Surrogate-model predictions

When Fe substituting for In directly beside the Ge_Ga substitutional defect in InGaZnO4 (space group P2/m) (an ordered alloy) is calculated with ML-HSE06 (remark: shallow levels aren't counted), the position of the +1/0 level above the VBM is 2.24 eV.